Estimates, from a fitted model

# ML-estimated a lattice parameter [Angstrom]; ML-estimated linear expansion coefficient [×10⁻⁶ K⁻¹]; ML-estimated highest Γ-point phonon frequency [cm⁻¹]; ML-estimated Debye temperature Θ_D [K]; ML-estimated modulus of compression [GPa]
R-3m Bi2Te1.9S1.1, 4.221 15 195 170 39
P6_3/mmc V2Nb, 6.138 7.3 344 320 180
F-43m NdO4Cd, 7.27 11 753 360 120
Pn-3 Lu2KSb3O11, 10.14 8 841 440 150
P6/mmm YCo4.45Fe0.55, 5.117 11 289 350 130
P6_3/mmc Y0.38La0.62, 4.203 8 137 170 32
Ia-3d Ca3Ga2O12H12, 9.51 17 3229 480 56
Fd-3m Nb2Te2O7, 8.92 9 823 350 74
P4/mbm Cu2Ce2Ge, 7.15 14 200 220 66
P-3m1 Ag0.33V0.85In0.15Se2, 7.31 13 324 210 63
Fd-3m Lu2Se2O7, 10.24 13 830 310 90
Fm-3m VMg23Ce6, 13.65 18 286 270 42
P63/mmc Ti1.97H0.03AlC0.44N0.44, 3.056 8 678 720 150
I4/m Mn4Sc8Ba5O21, 9.91 11 680 430 130
Fm-3m K2NaInF6, 8.94 26 532 340 40
Im-3m Nb0.9Ni0.1, 8.04 8 251 300 190
Pa-3 PtGa0.285C0.285Mg1.35, 8.61 13 550 290 110
P4/mbm Fe8Al9Dy26, 10.63 12 246 230 61
P-62c YRhNi, 6.54 12 246 290 130
Fm-3m Zr0.4Ta0.6C0.99, 4.026 7.0 658 630 290
P-6m2 NaZnGe, 4.275 29 237 260 38
P-3 Rb2As2GeS6, 7.94 28 433 190 18
P63/mcm Dy5Bi3, 8.95 13 159 190 62
P4/nmm ErBrO, 3.797 17 522 230 46